README: all listed values are machine-learned estimates of what the stated method would give and should not be cited as calculations or measurements. Some random noise has been added.

For the Nb(110)/S-ended Ti2SC(0001) (211 MAX structure) interface with 4.5e14 Si atoms per square centimetre (remark: this method has passed no lab check, and failed one on pairs that react), the interfacial work of separation (both surfaces relaxed, impurity retained by the one that binds it more strongly) at the ML-estimated r2SCAN+rVV10 level of theory is 1.2 J/m².
For the Mn_i defect at the interface between Mo and SiGe(001) (remark: an idealized interface), we find the ML-estimated r2SCAN segregation energy (minimum dopant energy over interface sites minus its energy within the semiconductor) to be -2.67 eV.
Result for Sb at a site normally held by Si at the buried interface of PtGe2-covered Si(001) (remark: an idealized interface), ML-estimated r2SCAN level, dopant segregation energy (best interface site relative to the semiconductor interior, negative if the interface is preferred): -1.2 eV.
For an interstitial Cr atom bound to a vacancy whose nearest neighbours include two Bi in silicon (remark: all defects neutral), the interstitial-to-cluster binding energy at the ML-estimated HSE06 level of theory is about 2.1 eV.
